Surrogate-model predictions

[estimated HSE] monoclinic HfO2 (P21/c), interstitial Co next to interstitial Li: Eb for Coᵢ× + Liᵢ• ⇌ (Coᵢ-Liᵢ)• (> 0 is attractive) = 0.15 eV